Caption: Zn$_{0.94}$Co$_{0.06}$O unit cell. ML-estimated bulk modulus: 159 GPa.